Estimates from a network trained on simulations for materials that may not exist.

trigonal CsK2Br3 (P-3m1, #164)
functional: ML-r2SCAN+rVV10 shifted to the HSE06 gap
ideal solar conversion efficiency of a 0.5 micron thick PV cell without phonon-assisted absorption: 0.0 %

triclinic ordered Hg0.5Cd0.5Se (P-1, #2)
functional: ML-r2SCAN+rVV10 shifted to the HSE06 gap
ideal solar conversion efficiency of a 0.5 micron thick PV cell without phonon-assisted absorption: 27.7 %